Approximate values from a learned model for real and hypothetical materials (not calculations):

Calculations on monoclinic Cs4CaMgSn2Br12 (P21/c, monoclinic) with ML-r²SCAN+rVV10 yield a valence-band hole effective mass of 1.13 mₑ.
Calculations on tetragonal BiP2O6F (P42/mcm, tetragonal) with ML-r²SCAN+rVV10 yield a valence-band hole effective mass of 1.64 mₑ.
Calculations on triclinic C13F18ClNO2 (P-1, triclinic) with ML-r²SCAN+rVV10 yield a valence-band hole effective mass of 13.8 mₑ.
With ML-DFT (r2SCAN), we obtain for tetragonal Be2OS (I-42d, tetragonal) a valence-band hole effective mass of 0.91 mₑ.
With ML-DFT (r2SCAN), we obtain for orthorhombic AcSc11Al6Ga6N24 (Pmc21, orthorhombic) a valence-band hole effective mass of 1.58 mₑ.
With ML-r²SCAN+rVV10, we obtain for Rb6CoPoRuBr14 (Cm) a valence-band hole effective mass of 6.9 mₑ.
With ML-r²SCAN+rVV10, we obtain for orthorhombic Ba3GeP4 (Pnma, orthorhombic) a valence-band hole effective mass of 0.78 mₑ.
Calculations on rhombohedral CsPb2InBr6 (R3, rhombohedral) with ML-r²SCAN+rVV10 yield a valence-band hole effective mass of 0.65 mₑ.